Neural-network predictions for materials that may not exist (not first-principles results):

Crystal; Symmetry; System; Functional; Remark; Result
IrNdSi₂; Cmcm, no. 63; -; ML-r2SCAN; -; electrical resistivity at 300 K 30.8 μΩ·cm
film of Li₂S(111) [Fm-3m] on HfO₂(101) [P4₂/nmc]; -; -; ML-r²SCAN+rVV10 with HSE06 band edges; -; hole barrier from Li₂S into HfO₂ 2.11 eV
As₂GaPd₇Se₂; Pca2₁, no. 29; -; ML-r2SCAN; -; bare plasma frequency ωpl 2.93 eV
InGaAs (In content 6.25%)/InAs heterojunction, pseudomorphic on InP(001); -; -; ML-HSE06 + spin-orbit coupling; this method failed a lab check; electron barrier from In₀.₀₆₂₅Ga₀.₉₃₇₅As into InAs -0.32 eV
InPb₂S₅Y; Cmc2₁, no. 36; (110) surface plane, from the bulk band edges; ML-HSE06; -; VBM depth below vacuum 5.89 eV
As₄NiV₂; C2/m, no. 12; -; ML-HSE06; -; predicted energy gap 0.00 eV
glassy Nb₀.₇₃Ga₀.₁₆Zn₀.₁₁O₂.₁₇₅; -; -; ML-r2SCAN; a learned potential made the glass; εs 19.7
Cu(110)/1L SnS contact; -; -; ML-r²SCAN+rVV10 with HSE06 band edges; this method failed a lab check; Ec − EF at the interface 0.72 eV
Al₆GeN₉YZn; I-4, no. 82; interchange of one Ge atom and one N atom, charge: 0; ML-r2SCAN; -; site-exchange energy for two neighboring atoms 5.59 eV
C₅S₅Sc₁₄Se₃Te₃; R-3m, no. 166; neutral sulfur vacancy, in the sulfur-rich limit; ML-r2SCAN; -; defect formation energy 4.60 eV
Ba₄CsIn₇O₁₆; Amm2, no. 38; -; ML-r2SCAN; -; heat of formation -2.09 eV atom⁻¹
GaAsP (P content 50%)/SiGe (Ge content 59.375%) heterojunction, pseudomorphic on Ge(001); -; -; ML-HSE06 + spin-orbit coupling; this method failed a lab check; hole barrier from GaAs₀.₅P₀.₅ into Si₀.₄₀₆₂₅Ge₀.₅₉₃₇₅ -0.39 eV